Estimated by a model fitted to DFT

Formula & Space group & Case & Functional & Migration barrier [eV] \\
\hline
ZnO & P63mc & Zr migration by the interstitial mechanism, wurtzite, charge +2 & surrogate r2SCAN & 1.01 \\
α-quartz GeO$_{2}$ & - & Co diffusing interstitially, q = +3 & ML-predicted r2SCAN & 0.5 \\
BAs & F-43m & Pd migration by the interstitial mechanism, zinc-blende, charge +1 & surrogate r2SCAN & 1.1 \\
bcc Nb & - & Va$_{\mathrm{Nb}}$-mediated Be$_{\mathrm{Nb}}$ diffusion & ML-predicted r2SCAN & 0.93 \\
hexagonal BN & - & Al diffusing interstitially, q = -1 & ML-r2SCAN & 0.34 \\
ZnTe & F-43m & W migration by the interstitial mechanism, zinc-blende, charge +3 & ML-r2SCAN & 1.51 \\
TiO2 & P42/mnm & Mn migration by the interstitial mechanism, rutile, charge +3 & ML-predicted r2SCAN & 1.17 \\
ZnSe & F-43m & Zr migration by the vacancy mechanism, zinc-blende, on Zn's site, paired with a vacancy of Zn, charge 0 & estimated HSE06 & 1.59 \\